Estimates for ideal, clean interfaces

[estimated r²SCAN+rVV10] P43212 Y2Ge2O7(100) on P63mc InN(0001)A: ideal work of separation = 2.03 J/m²
[estimated r²SCAN+rVV10] tetragonal RbAlF4(100)/6H SiC(0001)B junction: ideal work of separation = 1.09 J/m²
[estimated r²SCAN+rVV10] cubic KTaO3(110)/cubic ZnS(110) junction: ideal work of separation = 0.89 J/m²
[estimated r²SCAN+rVV10] P213 PtAl(111) on C2/c BeP2(11-1) (remark: this method failed a lab check: work of separation): ideal work of separation = 2.15 J/m²
[estimated r²SCAN+rVV10] Fm-3m K2S(110) on Pnma GdAlO3(001): ideal work of separation = 0.78 J/m²
[estimated r²SCAN+rVV10] Fm-3m ThGe(100) on I4/mmm SrGa4(103): ideal work of separation = 1.51 J/m²
[estimated r²SCAN+rVV10] trigonal CaI2(0001)/orthorhombic Bi2SiO5(100) junction: ideal work of separation = 0.18 J/m²
[estimated r²SCAN+rVV10] tetragonal Ta2Se(001)/triclinic HfZrO4(110) [baddeleyite (110)] junction (remark: this method failed a lab check: work of separation): ideal work of separation = 0.48 J/m²
[estimated r²SCAN+rVV10] hexagonal TaB2(0001)/tetragonal CuAu(101) junction: ideal work of separation = 4.06 J/m²
[estimated r²SCAN+rVV10] cubic RbF(100)/trigonal Er2O2Se(0001) junction: ideal work of separation = 0.37 J/m²
[estimated r²SCAN+rVV10] cubic Pd3Sn(110)/tetragonal CuGaSe2(101) junction (remark: this method failed a lab check: work of separation): ideal work of separation = 1.55 J/m²
[estimated r²SCAN+rVV10] monoclinic Ni3Sn4(100)/γ′-Cu3Al(001) junction: ideal work of separation = 2.81 J/m²